# Approximate values from a learned model for materials that may not exist

[ML-r²SCAN] ZnO(0001) covered by MoB: interface energy = 1.43 J/m²